In place of calculations or measurements, all entries below give a machine-learned model's estimate of what the named method would yield. Some random noise has been added.

For the Cu(001)/V2C(111) (ζ-Fe2N type) junction incorporating 3.4 atoms of chlorine per square nanometre (remark: this method has passed no lab check, and failed one on pairs that react), we find the ML-predicted r2SCAN+rVV10 relaxed separation energy per unit area to be 1.3 J m⁻².
In this work, the relaxed film-substrate work of separation for the Bi(0001)/N-terminated TaN(10-12) (tungsten carbide structure) boundary decorated with sulfur at 2.17 monolayer coverage (remark: this method has passed no lab check, and failed one on pairs that react) at the ML-predicted r2SCAN+rVV10 level is 0.42 J m⁻².
Method: ML-predicted DFT-r2SCAN; property: relaxed work of separation; structure: a layer of Pb(001) on a substrate of Al-terminated Ti2AlN(0001) (211 MAX type) with an amount of magnesium equivalent to 0.57 ML sandwiched between them (remark: not checked against measurements); value: 1.0 J m⁻².
Modelling an interface holding titanium at a dose of 8.8e14 cm^-2 between Cd(0001) and ZrO2(111) (baddeleyite structure) (remark: this method failed a lab check: a work of adhesion's change between two substrates) with ML-predicted r2SCAN+rVV10, one finds that the relaxed work of separation (cost per unit area of detaching the film, with the impurity on the more favourable face) is about 2.2 J m⁻².
If ML-predicted r2SCAN+rVV10 is used for a layer of CoAl(110) on a substrate of TaN(11-20) (ε-TaN structure) with 7.7 atoms/nm² of hydrogen sandwiched between them (remark: this method has passed no lab check, and failed one on pairs that react), the resulting relaxed separation work (lower of the values for leaving the impurity on the film or on the substrate) is about 1.4 J m⁻².
When a layer of Pb(111) on a substrate of Ti-terminated Ti2AlC(0001) (211 MAX type) with titanium at a coverage of 1/4 ML sandwiched between them (remark: not checked against measurements) is treated with ML-predicted DFT-r2SCAN, the work of separation after relaxation is 2.5 J m⁻².
The ML-predicted DFT-r2SCAN work of separation (relaxed, with the impurity staying on whichever surface gives the lower energy) for a layer of W(110) on a substrate of Pd2Si(10-11) (Fe2P type) with boron at 4.7 atoms per nm² sandwiched between them (remark: not checked against measurements) is 2.8 J m⁻².
The ML-predicted DFT-r2SCAN data give the relaxed interfacial work of separation for a film of Y(0001) on Ta2C(01-11) (anti-CdI2 type) with 10.0 atoms/nm² of oxygen at the interface (remark: not checked against measurements) as 1.44 J m⁻².
In the ML-predicted DFT-r2SCAN description of the In(101)/Nb-terminated NbB2(0001) (aluminium diboride type) junction incorporating 4.0e14 titanium atoms per square centimetre (remark: not checked against measurements), the relaxed film-substrate work of separation is about 3.2 J m⁻².
In the ML-predicted r2SCAN+rVV10 description of Au(111) on SiC(110) (zinc blende structure) with zirconium impurities at 3.2e14 cm⁻² trapped beneath the film (remark: this method failed its lab check), the interfacial work of separation is 2.47 J m⁻².
Within the ML-predicted DFT-r2SCAN approximation, the relaxed interfacial work of separation for In(101) on ZnO(10-10) (wurtzite type) with an amount of oxygen equivalent to 1.08 ML where the two meet (remark: not checked against measurements) takes the value 1.31 J m⁻².
The work of separation (relaxed separated slabs minus the joined interface, per unit area, with the impurity on its preferred side) for Al(111)/AlF3(01-12) (rhombohedral trifluoride type) with hydrogen at an areal density of 6.9 nm^-2 between film and substrate (remark: this method failed a lab check: a work of adhesion's change between two substrates), according to ML-predicted r2SCAN+rVV10, is 0.8 J m⁻².
ML-predicted DFT-r2SCAN relaxed work of separation (impurity left on the energetically preferred surface) for the Cr(110)-on-HfO2(-111) (baddeleyite structure) interface carrying 5.7e14 atoms/cm² of sulfur (remark: not checked against measurements): 0.22 J m⁻².
The entry for Mo2C(111) (ζ-Fe2N type) coated with Bi(0001), with 2.7e14 atoms/cm² of titanium at the boundary (remark: not checked against measurements) records the ML-predicted DFT-r2SCAN work of adhesion (energy per area to part the interface into relaxed surfaces, leaving the impurity where the energy is lower) as about 2.04 J m⁻².
